Surrogate-model predictions

crystal  symmetry  case  functional  remark  result
wurtzite ZnO  P63mc  Y on Zn's site next to interstitial Li  ML-estimated HSE06  -  pairing energy (neutral defects, positive means attraction) -0.39 eV
rocksalt tantalum(IV) carbide  -  vacancy-mediated Na diffusion on the Ta sublattice  estimated r2SCAN  -  migration barrier 4.65 eV
wurtzite gallium mononitride  -  Hf replacing Ga complexed with an interstitial Mn atom (Hf_Ga–Mnᵢ)  ML-predicted HSE06  -  pairing energy (neutral defects, positive means attraction) 0.34 eV
monoclinic hafnium(IV) oxide  P2₁/c, No. 14  Ba replacing Hf complexed with an interstitial N atom (Ba_Hf–Nᵢ)  ML-HSE06  shallow levels aren't counted  acceptor ionization energy (0/-1) 2.4 eV
MgO  Fm-3m  As on O's site next to Se on O's site  ML-HSE06  shallow levels aren't counted  (+2/+1) level relative to the valence band maximum 1.53 eV
diamond cubic Si  Fd-3m  F on Si's site next to Sn on Si's site  surrogate HSE06  shallow levels aren't counted  (+2/+1) level's depth below the conduction band minimum 0.88 eV
hafnium zirconate  Pc, No. 7  Ga replacing Hf complexed with I replacing O (GaHf–IO), ordered alloy  surrogate HSE06  -  pairing energy (neutral defects, positive means attraction) 5.63 eV
hexagonal lanthanum sesquioxide  P3̄m1, No. 164  Sn replacing La complexed with an O vacancy defect (SnLa–VO)  estimated HSE06  shallow levels aren't counted  (+1/0) level relative to the valence band maximum 3.89 eV
monoclinic zirconium(IV) oxide  P2₁/c, No. 14  Ba replacing Zr complexed with In replacing Zr (BaZr–InZr)  ML-predicted HSE06  -  pairing energy (Ba_Zr⁻² + In_Zr⁻¹ -> (Ba_Zr-In_Zr)⁻³, positive means attraction) -0.1 eV
anatase titanium(IV) oxide  -  interstitial Pt diffusion, q=0  ML-r2SCAN  -  migration barrier 1.15 eV
2H-MoS2  P63/mmc  La on Mo's site next to P on Mo's site  ML-HSE06  -  pairing energy (La_Mo⁻¹ + P_Mo⁰ -> (La_Mo-P_Mo)⁻¹, positive means attraction) 0.79 eV
β-trisilicon tetranitride  -  Ti replacing Si complexed with Zr replacing Si (TiSi–ZrSi)  estimated HSE06  -  pairing energy (Ti_Si⁻¹ + Zr_Si⁰ -> (Ti_Si-Zr_Si)⁻¹, positive means attraction) 0.21 eV
2H-aluminium nitride  -  As replacing Al complexed with an interstitial Na atom (As_Al–Naᵢ)  surrogate HSE06  -  pairing energy (neutral defects, positive means attraction) 1.73 eV
AlAs  F-43m  C migration by the vacancy mechanism, zinc-blende, on As's site, paired with a vacancy of As, charge -2  ML-predicted r2SCAN  -  migration barrier 2.61 eV
wurtzite beryllium monoxide  -  F replacing O complexed with P replacing Be (FO–PBe)  surrogate HSE06  shallow levels aren't counted  (+4/+2) level relative to the valence band maximum 2.19 eV
diamond-cubic carbon  -  vacancy-mediated Zn diffusion on the C sublattice, q=-1  ML-estimated HSE06  -  migration barrier 8.44 eV
Al2O3  C2/m  Ni migration by the vacancy mechanism, θ-phase, on Al's site, paired with a vacancy of Al, charge -4  surrogate r2SCAN  -  migration barrier 2.34 eV
zincblende GeSi  -  Sc replacing Ge complexed with an interstitial F atom (Sc_Ge–Fᵢ), ordered alloy  ML-HSE06  -  pairing energy (neutral defects, positive means attraction) 1.78 eV
α-quartz SiO2  P3221  interstitial F next to interstitial K  ML-HSE06  -  pairing energy (n-type limit, EF = Ec, positive means attraction) -0.13 eV
monoclinic gallium sesquioxide  -  As replacing O complexed with an interstitial Co atom (As_O–Coᵢ)  estimated HSE06  shallow levels aren't counted  (+4/+3) level relative to the valence band maximum 1.15 eV
C-type scandium sesquioxide  -  La replacing Sc complexed with an O-on-Sc antisite defect (LaSc–OSc)  surrogate HSE06  -  pairing energy (neutral defects, positive means attraction) 0.89 eV
diamond-cubic germanium  -  interstitial Mn diffusion, q=+2  ML-predicted r2SCAN  -  migration barrier 0.48 eV
cuprite (red copper oxide)  -  C replacing O complexed with N replacing O (CO–NO)  ML-HSE06  shallow levels aren't counted  (+1/0) level relative to the valence band maximum 0.54 eV
hexagonal boron nitride  -  Mn replacing B complexed with interstitial N (Mn_B–Nᵢ)  ML-HSE06  -  pairing energy (n-type limit, EF = Ec, positive means attraction) 0.24 eV
rocksalt titanium(III) nitride  -  vacancy-mediated Mn diffusion on the N sublattice  surrogate r2SCAN  -  migration barrier 3.56 eV
disilicon dinitride oxide  Cmc2₁, No. 36  P replacing N complexed with an interstitial C atom (P_N–Cᵢ)  ML-predicted HSE06  -  pairing energy (P_N⁰ + Cᵢ⁻¹ -> (P_N-Cᵢ)⁻¹, positive means attraction) 0.88 eV
alpha-quartz germanium(IV) oxide  P3₁21, No. 152  N replacing O complexed with an interstitial Na atom (N_O–Naᵢ)  estimated HSE06  -  pairing energy (N_O⁻¹ + Naᵢ⁺¹ -> (N_O-Naᵢ)⁰, positive means attraction) 1.19 eV
zinc-blende ZnSe  F-43m  Al on Zn's site next to Sn on Zn's site  ML-estimated HSE06  -  pairing energy (EF = Ev + Eg/2, positive means attraction) -0.58 eV
InP  F-43m  S migration by the vacancy mechanism, zinc-blende, on P's site, paired with a vacancy of P, charge -2  ML-r2SCAN  -  migration barrier 2.38 eV
bixbyite diindium trioxide  Ia3̄, No. 206  K replacing In complexed with Li replacing In (KIn–LiIn)  ML-predicted HSE06  shallow levels aren't counted  (+1/0) level relative to the valence band maximum 0.52 eV
hcp cobalt metal  -  vacancy-mediated P diffusion on the Co sublattice  estimated r2SCAN  -  migration barrier 0.85 eV
WS2  P63/mmc  Ca migration by the interstitial mechanism, bulk 2H, charge +2  ML-estimated r2SCAN  -  migration barrier 1.35 eV